Machine-learning estimates, not calculations

* polar orthorhombic HfO2, vacancy of O next to interstitial Mn: ML-estimated HSE06 (remark: shallow levels aren't counted) transition level above valence band (-3/-4) 5.84 eV